Machine-learning estimates, not calculations

Q: What does ML-r²SCAN+rVV10 give for Ru2B3(10-11) covered by Er(10-10)?
A: The work of separation is 4.25 J/m².

Q: What does ML-r²SCAN+rVV10 give for Na3AgO2(001) covered by Sr3Ti2O7(001)?
A: The work of separation is 0.98 J/m².